Estimates for ideal, clean interfaces

Within surrogate r2SCAN+rVV10, Fd-3m ZrW2(110) on Pnma LaGaO3(100) (remark: this method failed a lab check: work of separation) is found to have an interface separation energy of 3.03 J/m2.
Within surrogate r2SCAN+rVV10, P6_3/mmc TaS2(0001) on a P-3m1 SiTe2(0001) substrate is found to have an interface separation energy of 0.35 J/m2.
the MgGa2O4(001)/TiN(001) interface was studied in surrogate r2SCAN+rVV10 (remark: this method failed a lab check: a work of adhesion's change between two substrates), where its work of interfacial separation per unit area equals 2.12 J/m2.
Within surrogate r2SCAN+rVV10, I4/m Ti4O5(101) on an I4_1/a CaZnF4(112) substrate (remark: this method failed a lab check: work of separation) is found to have an interface separation energy of 2.49 J/m2.